| Formula | Functional | Remark | Work of separation per unit area [J/m²] |
|---|---|---|---|
| tetragonal GeO2(100) on rhombohedral Al4C3(0001) | ML-r²SCAN+rVV10 | this method failed a lab check | 0.86 |
| cotunnite-type BaH2(100) on monoclinic Cu2SiS3(010) | ML-r²SCAN+rVV10 | this method failed a lab check | 1.34 |
| hexagonal WS2(0001) on cubic MnO(100) | ML-r²SCAN+rVV10 | this method failed a lab check | 0.56 |
| tetragonal ZrH2(101) on cubic ZrO2(110) | ML-r²SCAN+rVV10 | this method failed a lab check | 1.50 |
| pyrochlore Bi2Ru2O7(100) on antiferroelectric PbZrO3(001) | ML-r²SCAN+rVV10 | this method failed a lab check | 1.40 |
| R-3m CdCl2(0001) on F-43m CdS(110) | ML-r²SCAN+rVV10 | this method failed a lab check | 0.20 |
| 1:2 ordered perovskite Ba3MgNb2O9(11-20) on polar orthorhombic ZrO2(100) | ML-r²SCAN+rVV10 | this method failed a lab check | 1.91 |
| monoclinic ZnV2O6(001) on zircon-type ThSiO4(100) | ML-r²SCAN+rVV10 | this method failed a lab check | 1.08 |
| orthorhombic Sr2Ge(100) on cubic Mg3NF3(100) | ML-r²SCAN+rVV10 | this method failed a lab check | 0.71 |
| Fm-3m Al(110) on I4/mmm Bi2O2Se(101), fit 2 | ML-r²SCAN+rVV10 | this method failed a lab check | 1.13 |
| hexagonal SrAg5(0001) on cubic InP(110) | ML-r²SCAN+rVV10 | this method failed a lab check | 1.26 |
| hexagonal Ti2AlC(0001) on cubic SrS(100) | ML-r²SCAN+rVV10 | this method failed a lab check | 1.23 |